Output of a DFT surrogate (not simulated directly):

Si0.59375Ge0.28125Sn0.125/Si0.1875Ge0.8125 heterostructure on a (001) Ge substrate | ML-HSE06 + spin-orbit coupling (remark: this method failed a lab check) | conduction-band offset (Si0.1875Ge0.8125 minus Si0.59375Ge0.28125Sn0.125) 0.3 eV
In0.875Ga0.125As/Zn0.375Cd0.25Mg0.375Se heterostructure on a (001) InP substrate | ML-HSE06 + spin-orbit coupling (remark: this method failed a lab check) | conduction-band offset (Zn0.375Cd0.25Mg0.375Se minus In0.875Ga0.125As) 0.7 eV
Si0.0625Ge0.9375/Si0.40625C0.59375 heterostructure on a (001) AlAs0.6875P0.3125 substrate | ML-HSE06 + spin-orbit coupling (remark: this method failed a lab check) | conduction-band offset (Si0.40625C0.59375 minus Si0.0625Ge0.9375) -0.2 eV
Al0.375Ga0.625As0.875P0.125/Zn0.0625Mg0.9375S heterostructure on a (001) Zn0.375Mg0.625S substrate | ML-HSE06 + spin-orbit coupling (remark: this method failed a lab check) | conduction-band offset (Zn0.0625Mg0.9375S minus Al0.375Ga0.625As0.875P0.125) 0.0 eV
In0.5625Al0.4375As0.4375P0.5625/In0.25Ga0.75As0.75P0.25 on InP(001) | ML-HSE06 + spin-orbit coupling (remark: this method failed a lab check) | conduction-band offset (In0.25Ga0.75As0.75P0.25 minus In0.5625Al0.4375As0.4375P0.5625) -0.5 eV
GaSb/In0.75Al0.25As heterostructure on a (110) GaSb substrate | ML-HSE06 + spin-orbit coupling (remark: this method failed a lab check) | conduction-band offset (In0.75Al0.25As minus GaSb) -0.7 eV
Zn0.375Mg0.625S/In0.3125Al0.6875As heterostructure on a (001) GaAs0.9375Sb0.0625 substrate | ML-HSE06 + spin-orbit coupling (remark: this method failed a lab check) | conduction-band offset (In0.3125Al0.6875As minus Zn0.375Mg0.625S) 0.0 eV
In0.125Ga0.875N/In0.375Al0.1875Ga0.4375N heterostructure on a (0001) GaN substrate | ML-HSE06 + spin-orbit coupling (remark: this method failed a lab check) | conduction-band offset (In0.375Al0.1875Ga0.4375N minus In0.125Ga0.875N) -0.4 eV
In0.875Ga0.125As/In0.625Al0.375As heterostructure on a (001) InP substrate | ML-HSE06 + spin-orbit coupling (remark: this method failed a lab check) | conduction-band offset (In0.625Al0.375As minus In0.875Ga0.125As) 0.5 eV
In0.5625Ga0.4375As/In0.75Al0.25As heterostructure on a (110) GaAs substrate | ML-HSE06 + spin-orbit coupling (remark: this method failed a lab check) | conduction-band offset (In0.75Al0.25As minus In0.5625Ga0.4375As) 0.1 eV
In0.3125Ga0.6875As0.0625Sb0.9375/In0.25Al0.75As heterostructure on a (001) GaAs substrate | ML-HSE06 + spin-orbit coupling (remark: this method failed a lab check) | conduction-band offset (In0.25Al0.75As minus In0.3125Ga0.6875As0.0625Sb0.9375) 0.2 eV
Si0.96875Sn0.03125/Si0.25Ge0.6875Sn0.0625 heterostructure on a (110) Si substrate | ML-HSE06 + spin-orbit coupling (remark: this method failed a lab check) | conduction-band offset (Si0.25Ge0.6875Sn0.0625 minus Si0.96875Sn0.03125) 0.0 eV
GaSb/In0.6875Ga0.3125As0.5625Sb0.4375 heterostructure on a (110) InP substrate | ML-HSE06 + spin-orbit coupling (remark: this method failed a lab check) | conduction-band offset (In0.6875Ga0.3125As0.5625Sb0.4375 minus GaSb) -0.5 eV
Hg0.625Cd0.375Te/Cd0.1875Mg0.8125Se0.1875Te0.8125 on CdTe(110) | ML-HSE06 + spin-orbit coupling (remark: this method failed a lab check) | conduction-band offset (Cd0.1875Mg0.8125Se0.1875Te0.8125 minus Hg0.625Cd0.375Te) 1.2 eV
Si0.09375Ge0.90625/GaAs0.75Sb0.25 heterostructure on a (001) GaAs substrate | ML-HSE06 + spin-orbit coupling (remark: this method failed a lab check) | conduction-band offset (GaAs0.75Sb0.25 minus Si0.09375Ge0.90625) 0.0 eV
AlP0.9375Sb0.0625/In0.125Ga0.875P heterostructure on a (001) Al0.75Ga0.25P substrate | ML-HSE06 + spin-orbit coupling (remark: this method failed a lab check) | conduction-band offset (In0.125Ga0.875P minus AlP0.9375Sb0.0625) 0.6 eV